Machine-learning estimates, not calculations

estimated HSE06 gives the Ag_Mo-Mn_i complex in 2H-MoS2 (P63/mmc) (remark: shallow levels aren't counted) a CBM-referenced depth of ε(0/-1) of 0.8 eV.

ML-HSE06 gives the Fe_i-N_i pair in monoclinic HfO2 (P21/c) a pair binding energy at total charge +3 of 0.33 eV.